Formula; Symmetry; Functional; Transverse sound speed [km/s]
YAg3O4; Pm-3n, No. 223; ML-r²SCAN; 1.83
Mn3TiO8; P6_3mc, No. 186; ML-r2SCAN+U; 4.29
YbNb2; Fd-3m, No. 227; ML-r²SCAN; 1.83
CaPd3Ga; P4/nmm; ML-r²SCAN; 2.16
La3Ga4Ni2; Cc; ML-r²SCAN; 2.12
TiRu2Sb; Fm-3m, No. 225; ML-r²SCAN; 2.96
PdLaMg; P4/nmm; ML-r²SCAN; 1.66
Sr2CrSiO6; C2/m, No. 12; ML-r2SCAN+U; 4.37